Estimates, from a fitted model

For each compound: ML-estimated band gap [electronvolts]; ML-estimated formation enthalpy [eV per atom]; ML-estimated temperature of fusion [K]; ML-estimated thermal conductivity λ [W m⁻¹ K⁻¹]; ML-estimated high-frequency dielectric constant
La0.99Ce0.01I3 = 3.26, -1.77, 1100, 0.69, 5.3
CsErCdSe3 = 2.53, -1.55, 1400, 0.83, 5.2
BaSrGeSe4 = 2.46, -1.53, 1400, 0.81, 5.4
H2KO3P = 7.88, -1.80, 640, 1.86, 2.26
Mg2Hg2ZnSe5 = 1.55, -0.81, 1200, 0.81, 6.5
strontium fluorotitanate = 5.70, -3.83, 980, 2.02, 2.33
Mg2N8Si3Ti2 = 2.61, -1.39, 1900, 8.0, 5.6
K6Ba2As2Mo3S17 = 1.97, -1.09, 960, 0.85, 4.85
BaCuFeS3 = 0.81, -1.20, 1300, 1.55, 7.3
Ag6PS5Cl0.94F0.06 = 2.11, -0.29, 940, 0.248, 5.8
CuSnTeO6 = 2.57, -1.33, 1400, 8.8, 4.26
Bi3Co0.9Cu0.1WO9 = 2.12, -1.60, 1300, 1.31, 6.1
Na6Cl3N = 2.64, -1.28, 920, 1.83, 2.70
Al2CuSe4 = 1.75, -0.87, 1300, 2.37, 6.1
LaSeI (P4/nmm) = 2.87, -2.07, 1500, 0.98, 5.8
RbNiB5O9 = 4.06, -2.47, 1300, 3.69, 2.48
K0.68Na0.32AsSe2 = 1.91, -0.65, 690, 0.84, 6.0
Rb2TiCu2Te4 = 1.31, -0.78, 1200, 0.88, 6.5
DySCl (Pnma) = 3.49, -2.46, 1500, 1.82, 4.52
Yb2Ba3SnSe8 = 1.51, -1.83, 1500, 0.66, 6.2
La2TmPr2Sb3O15 = 4.00, -2.93, 2000, 1.90, 3.91
Bi1.12Sb0.88Te1.65Se1.35 = 0.20, -0.20, 890, 0.79, 33.1
K0.4Rb0.6F = 10.09, -2.91, 1000, 1.80, 1.93
cesium hexabromoselenate(IV) = 2.19, -1.08, 900, 0.498, 4.61
Zn2Co9P2I6O31 = 3.07, -1.29, 1200, 1.41, 3.71
Lu0.5O14P5Y0.5 = 7.71, -2.67, 1100, 2.59, 2.54
Cu2Ge0.24Si0.76S3 = 2.20, -0.52, 1200, 1.51, 7.3
Ba3Sn3ZnCu6S13 = 1.91, -0.94, 1200, 0.98, 6.3
Ba0.02Mg0.98CO3 = 7.04, -2.32, 1300, 6.0, 2.64
Sr5TiIn2Sb4O20 = 3.83, -2.48, 1800, 1.55, 3.76
Ge0.17TePb0.83 = 0.29, -0.32, 1100, 1.23, 31.3
Mn2VS4 = 1.20, -0.98, 1400, 1.80, 9.0